Surrogate-model predictions

4H-SiC, single Al atom replacing Si directly beside Mn at an interstitial site | surrogate HSE06 | binding energy (positive if they attract) (Al_Si(-1) + Mn_i(0) → Al_Si–Mn_i(-1)): 0.29 eV
Al2O3 (space group R-3c), Se on O moving with a neighbouring V_O, q = +2, corundum | ML-estimated r2SCAN | migration barrier: 2.71 eV
SnO2 (space group P42/mnm), beryllium migration by the vacancy mechanism, rutile, on Sn's site, paired with a vacancy of Sn, charge -6 | surrogate r2SCAN | migration barrier: 1.76 eV
HfZrO4 (space group Pc), Ge_Zr-F_i pair, an ordered alloy | ML-HSE06 (remark: shallow levels aren't counted) | thermodynamic +2/+1 level above the valence band: 0.51 eV